Surrogate-model predictions

| Formula | Space group | Case | Method | Result |
|---|---|---|---|---|
| monoclinic HfO2 | - | Fe interstitial paired with substitutional Al on the Hf site at nearest-neighbour distance | ML-predicted HSE06 | binding energy of the +3 complex 1.98 eV |
| α-Al2O3 | - | nearest-neighbor pair of an extra, interstitial Li atom and Sn replacing an Al atom | ML-estimated HSE06 | binding energy with pair and constituents neutral 3.23 eV |
| zinc-blende GaAs | F-43m | Si atom occupying a Ga site paired with Y on the Ga site | ML-HSE06 | binding energy of the pair in charge state +1 0.08 eV |
| bromellite (BeO) | - | nearest-neighbor pair of Se at an O site and substitutional Na on the Be sublattice | ML-predicted HSE06 | binding energy evaluated at the valence band's top 2.52 eV |
| monoclinic Ga2O3 | - | Fe_Ga-P_Ga pair | estimated HSE06 | charge-conserving binding energy for Fe_Ga(-1) + P_Ga(0) → Fe_Ga–P_Ga(-1) 0.2 eV |
| tetragonal rutile SnO2 | - | substitutional Sb on the Sn site paired with the P_O substitutional defect at nearest-neighbour distance | ML-estimated HSE06 | binding energy (positive if they attract) (P_O(+3) + Sb_Sn(+1) → P_O–Sb_Sn(+4)) -0.82 eV |
| zinc-blende AlAs | - | complex of the F-on-As substitution and S at a site normally held by As at nearest-neighbour separation | estimated HSE06 | Fermi-level-dependent binding energy at the conduction band's bottom 1.19 eV |
| ZrSiO4 | I41/amd | Ta_Zr-V_Zr complex | surrogate HSE06 | binding energy (positive if they attract) (Ta_Zr(+1) + v_Zr(+1) → Ta_Zr–v_Zr(+2)) -0.26 eV |
| anatase TiO2 | - | extra Mn atom between lattice sites with the Ca-on-Ti substitution as its nearest neighbour | ML-predicted HSE06 | binding energy for Ca_Ti(-2) + Mn_i(+2) → Ca_Ti–Mn_i(0) 0.67 eV |
| h-BN | P63/mmc | N at a B site paired with Zn replacing a B atom | surrogate HSE06 | binding energy with pair and constituents neutral 2.41 eV |
| α-quartz SiO2 | - | nearest-neighbor pair of an extra, interstitial fluorine atom and a lithium atom occupying a silicon site | surrogate HSE06 | binding energy associated with Li_Si(0) + F_i(-1) → Li_Si–F_i(-1) 1.91 eV |
| rutile GeO2 | P42/mnm | complex of a lithium atom occupying a germanium site and a nitrogen atom at an interstitial site | ML-HSE06 | binding energy (attraction positive) for Li_Ge(0) + N_i(+2) → Li_Ge–N_i(+2) 3.28 eV |
| zinc-blende InP | F-43m | Mo_In substitutional defect adjacent to P at a site normally held by In | ML-HSE06 | complex binding energy for total charge +2 0.25 eV |
| diamond cubic Si | Fd-3m | Au on Si's site next to Pt on Si's site | surrogate HSE06 | pair binding energy at total charge +1 1.4 eV |
| wurtzite GaN | - | F_N-Sn_Ga pair | estimated HSE06 | binding energy associated with F_N(+2) + Sn_Ga(+1) → F_N–Sn_Ga(+3) -1.38 eV |
| monoclinic ZrO2 | - | substitutional Be on the Zr sublattice next to a Na interstitial | estimated HSE06 | binding energy of the pair in charge state +2 0.89 eV |